SnSeS (Pmn21) was studied in ML-HSE06 hybrid DFT, where its predicted energy band gap equals 1.3 eV.

Within ML-r2SCAN+rVV10, monolayer molybdenum diselenide contacted by nickel(111) is found to have an ideal work of separation (unrelaxed) of 1.2 J/m².

The (001) surface of Ca4UN4 (C2/m) was studied in ML-r2SCAN meta-GGA, where its workfunction equals 2.9 eV.

Within ML-r2SCAN meta-GGA, Ti₈MnSn₄C₂N₃ (Cmmm, orthorhombic) is found to have a shear modulus of 82 GPa.

Within ML-r2SCAN+rVV10 with HSE06 band edges, monolayer WSi₂N₄ contacted by platinum(110) (remark: this method failed a lab check) is found to have an n-type barrier height of 1.1 eV.

Within ML-DD-RSH-CAM with spin-orbit coupling, KPbIF2 (Cmcm) is found to have a predicted energy band gap of 4.9 eV.

Within ML-HSE06 hybrid DFT, Ca₂Ge₃O₈ (C2/m, monoclinic) is found to have a predicted energy band gap of 5.0 eV.

Ca₇La₇Y₁₃AlAg₁₂ (P4mm, tetragonal) was studied in ML-r2SCAN meta-GGA, where its shear modulus equals 21 GPa.